These calculated values have been blurred a little, so none is exact

{"formula": "beta-Si3N4", "sg": "P63/m, no. 176", "case": "V_N", "xc": "approximate hybrid DFT (HSE06)", "(-1/-2) thermodynamic transition level below the conduction band edge [eV]": 0.96}